Properties predicted by machine learning for materials that may not exist (not first-principles results).

At the ML-DFT-r2SCAN level, a PtMo/a-SiO2 gate stack (remark: a learned potential made the glass) shows an unrelaxed W_sep of 0.96 J m-2.
According to ML-DFT-r2SCAN, NiV on amorphous SiO2 (remark: a learned potential made the glass) has an unrelaxed W_sep of 1.18 J m-2.
According to ML-DFT-r2SCAN, a crystalline PdZrC2/a-ZrO2 gate stack, with 7 interfacial O atoms per nm² (remark: a learned potential made the glass) has an unrelaxed W_sep of 2.97 J m-2.
According to ML-DFT-r2SCAN, crystalline NbAlN2 on amorphous HfO2 with 7 O/nm² between them (remark: a learned potential made the glass) has an unrelaxed W_sep of 4.90 J m-2.